A fitted model's guesses for known or invented materials (not first-principles results).

Al2GaSb3 (space group P43212) was studied in ML-r2SCAN+rVV10, where its energy separation to the next conduction band equals 0.00 eV. Sr3CaCo (space group Cm) was studied in ML-DFT-r2SCAN, where its C33 equals 25 GPa. tetragonal Ba2ZnN2(001)/tetragonal Sr4P2O(001), coincidence cell 2 was studied in ML-r2SCAN+rVV10 with HSE06 band edges, where its CBO (Ba2ZnN2 relative to Sr4P2O) equals -0.80 eV. CrMnPt2 (space group Pmmm) was studied in ML-DFT-r2SCAN, where its relative change in magnetic moment per unit volumetric strain, (dM/M)/(dV/V) equals 0.65.